Machine-learning estimates, not calculations

When a film of hexagonal Ho(0001) on orthorhombic Ni₂Ge(101) is calculated with ML-estimated r2SCAN+rVV10, the work of separation is 3.47 J/m².

When an Al(111)/ZrSi₂(001) stack is calculated with ML-estimated r2SCAN+rVV10 (remark: this method has passed no lab check, and failed one on pairs that react), the work of separation is 2.15 J/m².

When a film of L12 NbIr₃(110) on WC-type ZrTe(11-20) is calculated with ML-estimated r2SCAN+rVV10, the work of separation is 3.45 J/m².

When a film of cubic ZrC(100) on rhombohedral IrF₃(10-14) is calculated with ML-estimated r2SCAN+rVV10 (remark: this method failed a lab check: work of separation), the work of separation is 2.72 J/m².

We ran ML-estimated r2SCAN+rVV10 on a film of cubic FeRh(100) on cubic RuSi(100) (remark: this method failed a lab check: work of separation) and found that its work of separation is 4.24 J/m².

When a film of tetragonal Zr₂Si(211) on cubic PdCu₃(110) is calculated with ML-estimated r2SCAN+rVV10, the work of separation is 3.59 J/m².

When a film of cubic LuPd(110) on cubic NiAl(110) is calculated with ML-estimated r2SCAN+rVV10, the work of separation is 2.86 J/m².

When a film of β-ZrMo₂O₈(001) on hexagonal InN(11-20) is calculated with ML-estimated r2SCAN+rVV10, the work of separation is 0.92 J/m².

We ran ML-estimated r2SCAN+rVV10 on a film of hexagonal BaAg₅(11-21) on trigonal Rb₂PtC₂(10-10) (remark: this method failed a lab check: work of separation) and found that its work of separation is 0.55 J/m².

We ran ML-estimated r2SCAN+rVV10 on Nb(110) on LiNbO3(11−20) (lithium niobate structure) (remark: this method failed a lab check: a work of adhesion's change between two substrates) and found that its work of separation is 2.47 J/m².

When a film of tetragonal Ca₄As₂O(001) on trigonal ZrS₂(0001) is calculated with ML-estimated r2SCAN+rVV10, the work of separation is 0.69 J/m².

We ran ML-estimated r2SCAN+rVV10 on P63/mmc Ti(10-10) on I4/mmm NbPd3(112) and found that its work of separation is 4.57 J/m².

We ran ML-estimated r2SCAN+rVV10 on a film of monoclinic Pt₃Si(11-1) on L12 NbIr₃(110) and found that its work of separation is 4.36 J/m².

We ran ML-estimated r2SCAN+rVV10 on Fm-3m Au(111) on P63/mcm Zr5Al3C(0001) and found that its work of separation is 3.29 J/m².

When a film of orthorhombic ZrPtGe(100) on hexagonal Ti₅Si₃(10-11) is calculated with ML-estimated r2SCAN+rVV10, the work of separation is 3.38 J/m².

We ran ML-estimated r2SCAN+rVV10 on a film of cubic LaCd(100) on Ruddlesden-Popper Ba₂ZrS₄(001) (remark: this method failed a lab check: work of separation) and found that its work of separation is 1.13 J/m².

We ran ML-estimated r2SCAN+rVV10 on a film of B2 YAg(100) on tetragonal ZnSnAs₂(110) (remark: this method failed a lab check: work of separation) and found that its work of separation is 2.64 J/m².

When a film of hexagonal C(0001) on cubic LaPd₃(100) is calculated with ML-estimated r2SCAN+rVV10, the work of separation is 0.84 J/m².

We ran ML-estimated r2SCAN+rVV10 on a film of cubic HfRu(110) on orthorhombic AlTaO₄(010) (remark: this method failed a lab check: work of separation) and found that its work of separation is 2.36 J/m².

When a film of cubic YSb(100) on tetragonal SrNb₄O₆(001) is calculated with ML-estimated r2SCAN+rVV10, the work of separation is 1.54 J/m².

We ran ML-estimated r2SCAN+rVV10 on a film of rhombohedral PdCoO₂(01-12) on tetragonal TaO₂(100) and found that its work of separation is 1.29 J/m².

We ran ML-estimated r2SCAN+rVV10 on a film of orthorhombic Zr₂Se(110) on cubic BeSe(110) (remark: this method failed a lab check: work of separation) and found that its work of separation is 1.39 J/m².

When a La(001)/Ti-ended Ti₅Si₃(10−11) stack is calculated with ML-estimated r2SCAN+rVV10 (remark: this method has passed no lab check, and failed one on pairs that react), the work of separation is 2.56 J/m².

When a film of bcc Ta(100) on tetragonal MoO₂(001) is calculated with ML-estimated r2SCAN+rVV10, the work of separation is 3.77 J/m².

When a film of fcc Pt(111) on tetragonal BiOCl(001) is calculated with ML-estimated r2SCAN+rVV10 (remark: this method failed a lab check: work of separation), the work of separation is 0.54 J/m².

When a film of hexagonal LiO(0001) on orthorhombic SrCO₃(001) is calculated with ML-estimated r2SCAN+rVV10, the work of separation is 1.53 J/m².

We ran ML-estimated r2SCAN+rVV10 on a film of B2 HoMg(100) on orthorhombic Ba₂ZnSb₂(011) (remark: this method failed a lab check: work of separation) and found that its work of separation is 1.5 J/m².

When a film of cubic PdCu₃(100) on hexagonal NbN(10-11) is calculated with ML-estimated r2SCAN+rVV10, the work of separation is 3.48 J/m².

When a film of α-MoGe₂(100) on cubic CeO₂(111) is calculated with ML-estimated r2SCAN+rVV10 (remark: this method failed a lab check: work of separation), the work of separation is 1.16 J/m².

We ran ML-estimated r2SCAN+rVV10 on a film of cubic RuAl(100) on orthorhombic BiInO₃(110) (remark: this method failed a lab check: work of separation) and found that its work of separation is 1.88 J/m².

We ran ML-estimated r2SCAN+rVV10 on a film of orthorhombic ZrGe₂(010) on orthorhombic YGe₃(021) and found that its work of separation is 2.1 J/m².

We ran ML-estimated r2SCAN+rVV10 on P4/mmm MnIr(110) on P42/mnm RuO2(100) and found that its work of separation is 3.35 J/m².